Formula	Space group	Case	Functional	Remark	Result
a-W62Nb38 (at.%)	-	-	ML-r2SCAN meta-GGA	a learned potential made the glass; the modulus is about 15% above a fully relaxed glass's	modulus of elasticity in tension 172 GPa
(010) Ba2RuI8 surface	C2/m	from the bulk band edges	ML-HSE06 hybrid DFT	-	valence band maximum below the vacuum level 6.34 eV
CoRu3	P63/mmc	(0001) surface	ML-r2SCAN meta-GGA	-	ΔE_H2O* (r2SCAN) -0.55 eV
CaSiP2	P41212	(210) surface	ML-r2SCAN+rVV10	-	valence band maximum below the vacuum level 4.60 eV
Cu2SiS3(010) [Cc]/BaMg2Sb2(0001) [P-3m1] junction, lattice match 3	-	-	ML-r2SCAN+rVV10	this method failed a lab check	work of separation per unit area 0.70 J/m^2
Cu2SiTe3	Cmc21	(110) surface, from the bulk band edges	ML-r2SCAN meta-GGA	-	valence band maximum below the vacuum level 4.65 eV
Ba2Zn3In12Ge5Pt8	P2/m	-	ML-r2SCAN meta-GGA	-	formation energy from the elements -0.52 eV atom⁻¹
Cs2CaTe2	Ibam	-	ML-HSE06 hybrid DFT	-	estimated energy gap 3.17 eV
NaTlPo	P4/nmm	-	ML-r2SCAN+rVV10	-	estimated energy gap 0.96 eV
melt-quenched amorphous La2O3–Al2O3–ZrO2 (54.5 mol% La2O3, 24.1 mol% Al2O3, 21.4 mol% ZrO2)	-	-	ML-r2SCAN meta-GGA	a learned potential made the glass	static k value 21.5
Y3AlSb4	Pnma	-	ML-r2SCAN+rVV10	-	ω_p 1.45 eV
In0.5625Ga0.4375As/Hg0.25Zn0.25Cd0.0625Mg0.4375Se on GaAs0.3125Sb0.6875(001)	-	-	ML-HSE06 + SOC	this method failed a lab check	VBO (In0.5625Ga0.4375As − Hg0.25Zn0.25Cd0.0625Mg0.4375Se) 0.95 eV
Si0.625Ge0.375/Si0.125Ge0.875 on Si0.59Ge0.41(001)	-	-	ML-HSE06 + SOC	this method failed a lab check	CBO (Si0.125Ge0.875 − Si0.625Ge0.375) 0.27 eV
sulfur in palladium at 550 K	-	-	ML-r2SCAN meta-GGA	-	free energy of grain boundary segregation -1.10 eV
CsK(BF4)2	R-3m	-	ML-r2SCAN meta-GGA	-	static dielectric constant 4.74
MnIrTe	F-43m	-	ML-DFT (PBEsol)	-	formation energy from the elements 0.06 eV atom⁻¹